Machine-learning estimates, not calculations

Formula & Space group & Case & Functional & Result \\
\hline
ferroelectric orthorhombic HfO$_{2}$ & - & Ba at the Hf position neighboring K at the Hf position & estimated DFT-HSE06 & association energy (Ba$_\text{Hf}$[0] + K$_\text{Hf}$[-1] → (Ba$_\text{Hf}$-K$_\text{Hf}$)[-1], isolated defects minus complex) 1.5 eV \\
monoclinic Ga$_{2}$O$_{3}$ & - & Lu at the Ga position neighboring Se at the O position & ML-DFT-HSE06 & association energy (neutral pair from neutral constituents, isolated defects minus complex) -0.3 eV \\
wurtzite AlN & - & Si at the Al position neighboring an interstitial Fe atom & ML-estimated DFT-HSE06 & association energy (Si$_\text{Al}$[-1] + Fe$_\text{i}$[0] → (Si$_\text{Al}$-Fe$_\text{i}$)[-1], isolated defects minus complex) 1.2 eV \\
zinc-blende ZnSe & F$\bar{4}$3m, no. 216 & interstitial H atom neighboring an interstitial Ni atom & estimated DFT-HSE06 & association energy (E$_{F}$ = E$_{v}$ + E$_{g}$/2, isolated defects minus complex) 0.37 eV \\